These calculated values have been blurred a little, so none is exact

When a La-for-Al substitution adjacent to a F-for-O substitution in alpha-Al$_2$O$_3$ is calculated with approximate HSE06 hybrid DFT, the binding energy (positive if they attract) (F_O(+1) + La_Al(+1) → F_O–La_Al(+2)) is 0.14 eV.
When Hf on In's site next to W on In's site in bixbyite In2O3 (Ia-3) is calculated with approximate HSE06 hybrid DFT, the binding energy (positive if they attract) (between neutral defects) is -0.46 eV.
We ran approximate HSE06 hybrid DFT on a Zr-for-Si substitution adjacent to a Hf-for-Si substitution in α-quartz SiO$_2$ and found that its binding energy (positive if they attract) (Hf_Si(0) + Zr_Si(0) → Hf_Si–Zr_Si(0)) is -0.48 eV.
When Ca on Zr's site next to Si on Zr's site in monoclinic ZrO2 (P21/c) is calculated with approximate HSE06 hybrid DFT (remark: the host may rearrange around Ca_Zr–Si_Zr(0); the host may rearrange around Ca_Zr(0)), the binding energy (positive if they attract) (between neutral defects) is 1.55 eV.
We ran approximate HSE06 hybrid DFT on the Li interstitial adjacent to a Sr-for-Hf substitution in monoclinic HfO$_2$ (remark: some electrons of Li_i(-1) may be the host's own) and found that its binding energy (positive if they attract) (Fermi level at the conduction band's bottom) is -0.24 eV.
When As on a lattice site adjacent to Al on a lattice site in Ge is calculated with approximate HSE06 hybrid DFT, the binding energy (positive if they attract) (Al_Ge(-1) + As_Ge(+1) → Al_Ge–As_Ge(0)) is 0.54 eV.
We ran approximate HSE06 hybrid DFT on Al on Zn's site next to F on O's site in wurtzite ZnO (P63mc) and found that its binding energy (positive if they attract) (Fermi level at the valence band's top) is -0.89 eV.
When an O monovacancy adjacent to a Ta-for-Hf substitution in ordered Hf$_{0.5}$Zr$_{0.5}$O$_2$ (Pc, no. 7) (compositionally ordered alloy) is calculated with approximate HSE06 hybrid DFT (remark: some electrons of Ta_Hf–v_O(-5) may be the host's own; Ta_Hf–v_O(-5) may not be converged; some electrons of Ta_Hf(-4) may be the host's own), the binding energy (positive if they attract) (Fermi level at the conduction band's bottom) is 0.59 eV.
We ran approximate HSE06 hybrid DFT on the F interstitial adjacent to a Fe-for-Ga substitution in GaN (remark: Fe_Ga–F_i can rearrange into a lower defect; F_i can rearrange into a lower defect) and found that its binding energy (positive if they attract) (between neutral defects) is 0.49 eV.
We ran approximate HSE06 hybrid DFT on a zinc divacancy in ZnGaInO$_4$ (P2/m, no. 10) (compositionally ordered alloy) (remark: v_Zn–v_Zn can rearrange into a lower defect) and found that its binding energy (positive if they attract) (v_Zn(-2) + v_Zn(-1) → v_Zn–v_Zn(-3)) is -0.15 eV.
When Pt on Si's site next to Zn on Si's site in diamond cubic Si (Fd-3m) is calculated with approximate HSE06 hybrid DFT, the binding energy (positive if they attract) (Pt_Si(+1) + Zn_Si(-1) → Pt_Si–Zn_Si(0)) is 1.95 eV.
When a F-for-O substitution adjacent to a C-for-O substitution in monoclinic Ga$_2$O$_3$ is calculated with approximate HSE06 hybrid DFT (remark: C_O–F_O(+5) may not be converged), the binding energy (positive if they attract) (C_O(+4) + F_O(+1) → C_O–F_O(+5)) is -1.13 eV.
We ran approximate HSE06 hybrid DFT on C on N's site next to Sc on Al's site in wurtzite AlN (P63mc) and found that its binding energy (positive if they attract) (between neutral defects) is 0.72 eV.
When Al on Si's site next to C on Si's site in beta-Si3N4 (P63/m) is calculated with approximate HSE06 hybrid DFT, the binding energy (positive if they attract) (Al_Si(-1) + C_Si(0) → Al_Si–C_Si(-1)) is -0.18 eV.
We ran approximate HSE06 hybrid DFT on a Sn-for-Ga substitution adjacent to a Be-for-Ga substitution in GaAs and found that its binding energy (positive if they attract) (Be_Ga(-1) + Sn_Ga(+1) → Be_Ga–Sn_Ga(0)) is 0.5 eV.
We ran approximate HSE06 hybrid DFT on a native C interstitial adjacent to a P-for-Si substitution in 4H-SiC (P6$_3$mc, no. 186) and found that its binding energy (positive if they attract) (between neutral defects) is 2.31 eV.